Predictions of a model fitted to DFT (not simulated directly).

We ran ML-r2SCAN+rVV10 with HSE06 band edges on Cs₂PbCl₆(110) [Fm3̄m] on top of As₂Te₃(201) [C2/m] and found that its valence band offset ΔEv (positive if lower in As₂Te₃) is -2.3 eV. We ran ML-r2SCAN+rVV10 on Ti-Al-Ta-O glass (cation ratio Ti:Al:Ta = 63:23:14) (remark: a learned potential made the glass) and found that its volumetric mass density is 4.5 g/cc.